formula & space group & functional & electronic polarizability [Å³ per formula unit] \\
\hline
Br₆Fr₂LaNa & Fm-3m & ML-r²SCAN and r²SCAN+rVV10 & 35.3 \\
FeMn₄O₁₁Tc & Pnma & ML-HSE06 & 29.8 \\
NaVO(AsO4) & P21/c & ML-r²SCAN+U and HSE06 & 10.5 \\
O₁₈Ru₇Sr₂ & P-1 & ML-HSE06 & 57.6 \\
AlGaK₂O₁₆S₄ & Cc & ML-HSE06 & 22.8 \\
Al₂FeGeO₆ & P-1 & ML-r²SCAN+U and HSE06 & 10.1 \\
Ac₂MgMoO₇ & P-1 & ML-r2SCAN & 20.1 \\
Mn₁₄O₃₁PSr₂V & P2₁ & ML-r²SCAN+U and HSE06 & 54.8 \\
RbAgZnSe2 & Cmme & ML-r²SCAN and r²SCAN+rVV10 & 19.2 \\
Cs3Lu2Cl9 & R-3c & ML-HSE06 & 37.9 \\
Rb8Zn8I7BrF16 & Cmcm & ML-HSE06 & 62.8 \\
AuRhSe₂ & R-3m & ML-r2SCAN & 16.9 \\